Formula  Symmetry  Method  Static dielectric constant
Sr2TiGeO6  P4/mmm  ML-r²SCAN  69